Q: What does ML-r2SCAN give for Ga5Sb6Pt5 (R-3m)?
A: The D(E_F) is 0.28 per eV per atom.

Task: estimate the ML-r2SCAN result for Y2Ni4CuSi3 (P-4m2).
Answer: D(E_F) 0.58 per eV per atom

Task: estimate the ML-r2SCAN result for Sc4Zn9Ni9Pd2 (I4/mmm).
Answer: D(E_F) 0.51 per eV per atom

Task: estimate the ML-r2SCAN result for Al9Au5 (R-3m).
Answer: D(E_F) 0.30 per eV per atom